Values estimated by a neural network for known or invented materials (not calculations):

silicon/Si<sub>0.71875</sub>Ge<sub>0.28125</sub>, (001) orientation, at the in-plane lattice constant of ZnTe was studied in ML-HSE06 with spin–orbit coupling (remark: this method failed a lab check), where its valence band offset (Si relative to Si<sub>0.71875</sub>Ge<sub>0.28125</sub>) equals -0.11 eV.